These calculated values have been blurred a little, so none is exact

approximate r2SCAN gives the Mo_Al-V_Al pair in Al in Fm-3m (fcc) a hopping barrier for long-range diffusion (in all three dimensions) of 2.36 eV.
approximate r2SCAN gives P on the Si site paired with a Si vacancy in NiSi in Pnma (orthorhombic) a migration barrier (at least along [0 1 0]) of 1.63 eV.